Neural-network predictions for known or invented materials

We ran ML-r2SCAN on Y3Ge2 (space group P4/mbm) and found that its formation energy is -0.9 eV/atom. We ran ML-r2SCAN+rVV10 on 1L-HfS2 in contact with Al(111) and found that its unrelaxed work of separation is 0.5 J/m². When the interface between Ta2AlC and 3C-SiC(110) is calculated with ML-r2SCAN, the interface energy is 1.7 J/m². We ran ML-r2SCAN+rVV10 with HSE06 band edges on Fm-3m Li3Sb(100) on F-43m GaSb(100) and found that its valence offset (film less substrate) is 0.0 eV.